Formula; Symmetry; Functional; Remark; Highest zone-center phonon [cm-1]
monoclinic Cs2UO2Br4 (cesium uranyl bromide); P21/c, no. 14; ML-r2SCAN+rVV10; without LO-TO splitting; 926
HgMoPoO6; Fdd2; ML-r2SCAN+rVV10; without LO-TO splitting; 883